Estimated by a model fitted to DFT

I4/mmm Ca4Sb2O(001) on Fm-3m Cs2SnCl6(100) by surrogate r²SCAN+rVV10 → work per unit area to separate the interface into two free surfaces 0.19 J/m^2
Rh(001) on Mo2C(111) (ζ-Fe2N structure) by surrogate r²SCAN+rVV10 (remark: this method has passed no lab check, and failed one on pairs that react) → reversible work per unit area to separate the interface into two free surfaces 4.53 J/m^2
R-3m Sr2NI(0001) on I41/amd TbVO4(100) by surrogate r²SCAN+rVV10 → work per unit area to separate the interface into two free surfaces 0.25 J/m^2
RuAl(110)/ilmenite-structured MgTiO3(10−14) stack by surrogate r²SCAN+rVV10 (remark: this method failed a lab check: a work of adhesion's change between two substrates) → reversible work per unit area to separate the interface into two free surfaces 1.39 J/m^2
film of Ti2AlN(0001) on HoHg(100) by surrogate r²SCAN+rVV10 → work per unit area to separate the interface into two free surfaces 3.26 J/m^2
film of V5Si3(110) on Pt3Si(10-1) by surrogate r²SCAN+rVV10 → work per unit area to separate the interface into two free surfaces 4.4 J/m^2
film of ZnIn2Se4(100) on tetragonal GeO2(100) by surrogate r²SCAN+rVV10 → work per unit area to separate the interface into two free surfaces 0.18 J/m^2
film of FeS2(100) on BiO2(100) by surrogate r²SCAN+rVV10 → work per unit area to separate the interface into two free surfaces 0.5 J/m^2
film of hexagonal NbN(10-10) on Sr2TiO4(001) by surrogate r²SCAN+rVV10 (remark: this method failed a lab check: work of separation) → work per unit area to separate the interface into two free surfaces 0.73 J/m^2
Fm-3m Au(100) on Immm Na2PtO2(010) by surrogate r²SCAN+rVV10 (remark: this method failed a lab check: work of separation) → work per unit area to separate the interface into two free surfaces 1.3 J/m^2
Pm-3m YPt3(100) on P-3m1 Hf2N2S(01-11) by surrogate r²SCAN+rVV10 (remark: this method failed a lab check: work of separation) → work per unit area to separate the interface into two free surfaces 1.97 J/m^2
film of Bi2Ir2O7(111) on InSiTe3(0001) by surrogate r²SCAN+rVV10 (remark: this method failed a lab check: work of separation) → work per unit area to separate the interface into two free surfaces 0.67 J/m^2
Pmmn Cu3Sn(001) on I4/m Ga2Te5(121) by surrogate r²SCAN+rVV10 (remark: this method failed a lab check: work of separation) → work per unit area to separate the interface into two free surfaces 0.86 J/m^2
film of Al(111) on ScB12(111) by surrogate r²SCAN+rVV10 → work per unit area to separate the interface into two free surfaces 3.56 J/m^2
film of Pt(110) on Mg2NF(101) by surrogate r²SCAN+rVV10 (remark: this method failed a lab check: work of separation) → work per unit area to separate the interface into two free surfaces 1.82 J/m^2
film of Lu2WO6(001) on ferroelectric orthorhombic ZrO2(100) by surrogate r²SCAN+rVV10 → work per unit area to separate the interface into two free surfaces 2.54 J/m^2
Ru(0001) on V-ended V2AlC(0001) (211 MAX structure) by surrogate r²SCAN+rVV10 (remark: this method has passed no lab check, and failed one on pairs that react) → reversible work per unit area to separate the interface into two free surfaces 6 J/m^2
film of Ag(110) on MgBr2(0001) by surrogate r²SCAN+rVV10 (remark: this method failed a lab check: work of separation) → work per unit area to separate the interface into two free surfaces 0.35 J/m^2
film of YbHg(100) on ScPd3(100) by surrogate r²SCAN+rVV10 → work per unit area to separate the interface into two free surfaces 3.18 J/m^2
film of TaSe3(10-1) on CoGe(100) by surrogate r²SCAN+rVV10 → work per unit area to separate the interface into two free surfaces 0.58 J/m^2
film of CoSi(100) on MgO(100) by surrogate r²SCAN+rVV10 (remark: this method failed a lab check: work of separation) → work per unit area to separate the interface into two free surfaces 1.27 J/m^2
film of PrOI(001) on ZnCr2O4(100) by surrogate r²SCAN+rVV10 → work per unit area to separate the interface into two free surfaces 0.74 J/m^2
Fdd2 Y3Ge5(001) on P63/mmc Nb2AlC(0001) by surrogate r²SCAN+rVV10 → work per unit area to separate the interface into two free surfaces 3.6 J/m^2
Ag(111)/M′-fergusonite-structured YTaO4(010) stack by surrogate r²SCAN+rVV10 (remark: this method failed a lab check: a work of adhesion's change between two substrates) → reversible work per unit area to separate the interface into two free surfaces 0.58 J/m^2